We used a machine-learned model to estimate what the named method would give for every value below; these are not calculations or measurements. Some random noise has been added.

System: the vanadium interstitial attached to a monovacancy with four Bi substituted in its first shell in Si (silicon); functional: ML-predicted HSE06 hybrid DFT; interstitial trapping energy (energy before capture minus energy after, neutral charge states throughout): 0.90 eV.
The ML-predicted r2SCAN meta-GGA data give the energy of segregation (dopant at the optimal interface site minus dopant in the semiconductor) for an interstitial iron atom at the junction of HfMo2 and Si(001) (remark: an idealized interface) as -2.58 eV.
Using ML-predicted HSE06 hybrid DFT, we find that the binding energy (positive if they attract) (between neutral defects) for the palladium–selenium complex (Pd_Zr–Se_O) in zircon-type ZrSiO4 is about 2.2 eV.
With ML-predicted HSE06 hybrid DFT, the binding energy of the complex (positive = bound) for neutral pair from neutral constituents for the molybdenum–zirconium complex ($\mathrm{Mo_{i}}$–$\mathrm{Zr_{i}}$) in anatase titania is about 0.25 eV.
Within the ML-predicted r2SCAN meta-GGA approximation, the bulk-to-interface segregation energy for the C_Si substitutional defect at the Si(001) face beneath a layer of a-SiO1.22N0.52 (remark: an idealized interface; a learned potential made the glass) takes the value about -0.8 eV.
